CuHgRaSe$_2$S in Cmcm | ML-r²SCAN+rVV10 (remark: without LO-TO splitting) | highest zone-center phonon: 307 cm⁻¹
melt-quenched amorphous Ge$_5$Si$_{18}$Se$_{77}$ (at.%) | ML-r²SCAN+D3 (remark: a learned potential made the glass) | estimated gap without tail states: 1.94 eV
LaGa$_2$(10$\bar{1}$1)/gallium arsenide (110) interface | ML-r²SCAN+rVV10 (remark: this method failed a lab check) | work of separation: 1.41 J/m²
Pd$_4$Ni$_4$GaSc$_3$F$_{24}$ in P$\bar{1}$ | ML-HSE06 | estimated band gap: 2.55 eV
Cd2MgO3 in Imm2, Li on Cd's site | ML-HSE06 (remark: further charges may be stable) | transition level above valence band (0/-1): 0.55 eV
neodymium oxytelluride (103) contacted by Nb$_4$O$_5$(100) | ML-r²SCAN+rVV10 with HSE06 band edges (remark: this method failed a lab check; 4f levels left out) | electron barrier: 0.68 eV
indium monoselenide monolayer contacted by zirconium carbide (100) | ML-r²SCAN+rVV10 with HSE06 band edges (remark: this method failed a lab check) | electron barrier: 0.10 eV
(111)-oriented PtMgBa$_2$O$_6$ surface in Fm$\bar{3}$m | ML-r2SCAN | work function: 3.52 eV